Predictions of a model fitted to DFT for possibly hypothetical materials (not first-principles results):

[ML-HSE06] CaAgHg6F21 in I222: predicted energy gap = 1.69 eV
[ML-r2SCAN] LiLa2GdSi2O8F2 in P21: K0 = 108 GPa
[ML-r2SCAN] Sr4Zr2Zn4SnS13 in C2/m: clamped-ion dielectric permittivity ε(∞) = 6.71
[ML-r2SCAN] Sc in P63/mmc, dilute Bi solute: solution enthalpy referenced to the pure solute element = -1.61 eV
[ML-r2SCAN] YBe9In2 in R-3m: predicted energy gap = 0.00 eV
[ML-r2SCAN] Rh2InSn2 in Pmmn: predicted energy gap = 0.00 eV
[ML-r2SCAN] Hf5Sn3 on CdS(000-1): interfacial energy γ = -0.67 J m⁻²
[ML-HSE06] Rb6MgZnH10 in I4/mcm: predicted energy gap = 3.98 eV